Machine-learning estimates, not calculations

tetragonal PdHg(110) on cubic Laves phase YNi2(111) by ML-r2SCAN+rVV10 -> work of separation 2.8 J/m²
tetragonal molybdenum dioxide (101) on tetragonal Ti3Ge(101) by ML-r2SCAN+rVV10 -> work of separation 4 J/m²
Pnnm Pd2B(010) on I4/mcm Ta2Ni(211) by ML-r2SCAN+rVV10 -> work of separation 4.6 J/m²
hexagonal Ba4Ta2O9(10-10) on orthorhombic indium oxyfluoride (101) by ML-r2SCAN+rVV10 -> work of separation 0.7 J/m²
Tl(0001) on Y2Si2O7(111) (thortveitite structure) by ML-r2SCAN+rVV10 (remark: this method failed a lab check: a work of adhesion's change between two substrates) -> work of separation 0.5 J/m²
I-42d CuGaS2(110) on R-3m RbSmSe2(10-14) by ML-r2SCAN+rVV10 -> work of separation 0.5 J/m²
face-centered cubic platinum(111) on hexagonal Mn5Ge3(10-10) by ML-r2SCAN+rVV10 -> work of separation 4.1 J/m²
cubic PtSn2(110) on cubic lanthanum aluminate (110) by ML-r2SCAN+rVV10 (remark: this method failed a lab check: work of separation) -> work of separation 0.8 J/m²
cubic Laves phase YPt2(110) on post-perovskite CaPtO3(110) by ML-r2SCAN+rVV10 (remark: this method failed a lab check: work of separation) -> work of separation 4.6 J/m²
Pm-3m LaMg(100) on P6422 TaSi2(10-10) by ML-r2SCAN+rVV10 -> work of separation 3.3 J/m²
cubic Mo3Ge(100) on hexagonal SrAg5(0001) by ML-r2SCAN+rVV10 -> work of separation 2.5 J/m²
niobium(110)/TiAl-terminated Ti3AlN(001) (antiperovskite structure) by ML-r2SCAN+rVV10 (remark: this method has passed no lab check, and failed one on pairs that react) -> work of separation 3.5 J/m²
Cmcm ZrSi2(021) on P63/mmc Tc(0001) by ML-r2SCAN+rVV10 -> work of separation 4.1 J/m²
Pm-3m YAg(110) on Pm-3n V3Sn(110) by ML-r2SCAN+rVV10 -> work of separation 3.3 J/m²
CsCl-type TbMg(110) on orthorhombic Zr3AlN(010) by ML-r2SCAN+rVV10 -> work of separation 2.5 J/m²
cubic niobium monoxide (100) on cubic niobium-tin(100) by ML-r2SCAN+rVV10 -> work of separation 3.5 J/m²
sodium(110)/ditungsten carbide (111) (ζ-Fe2N structure) by ML-r2SCAN+rVV10 (remark: this method has passed no lab check, and failed one on pairs that react) -> work of separation 1.4 J/m²
P63/mmc Ho(10-10) on Ibam Na3AgO2(001) by ML-r2SCAN+rVV10 (remark: this method failed a lab check: work of separation) -> work of separation 2.3 J/m²
Pmmn Cu3Al(021) on Fm-3m KH(100) by ML-r2SCAN+rVV10 (remark: this method failed a lab check: work of separation) -> work of separation 1.1 J/m²
body-centered cubic vanadium(100) on trigonal Ni2In3(01-11) by ML-r2SCAN+rVV10 -> work of separation 3.6 J/m²
palmierite-type Ba3P2O8(01-15) on zircon-type hafnium silicate (101) by ML-r2SCAN+rVV10 -> work of separation 1.8 J/m²
copper(111)/Ca-terminated calcium stannate (010) (orthorhombic perovskite structure) by ML-r2SCAN+rVV10 (remark: this method failed a lab check: a work of adhesion's change between two substrates) -> work of separation 1 J/m²
tetragonal Ti5Se4(110) on AlB2-type ytterbium disilicide (11-20) by ML-r2SCAN+rVV10 -> work of separation 1.2 J/m²
aluminum(001)/Hf-terminated strontium hafnate (010) (orthorhombic perovskite structure) by ML-r2SCAN+rVV10 (remark: this method failed a lab check: a work of adhesion's change between two substrates) -> work of separation 1.2 J/m²